# Properties predicted by machine learning (not calculations)

With ML-r²SCAN, we obtain for the Pt-Au-In compound Pt₂AuIn in I4/mmm an energy of the lowest-lying plasmon of 18.0 eV.
With ML-r²SCAN, we obtain for titanium vanadium nitride (Ti₄VN₅) in I4/m a largest atom-resolved magnetic moment of 1.36 μB.